# Surrogate-model predictions for real and hypothetical materials (not first-principles results)

Within ML-r2SCAN, orthorhombic Nb4Hf [Immm, No. 71] is found to have a bare intraband plasma frequency ħω_p of 6.34 eV.
Within ML-r2SCAN, orthorhombic ZnAgMg3 [Pmmn, No. 59] is found to have a bare intraband plasma frequency ħω_p of 7.08 eV.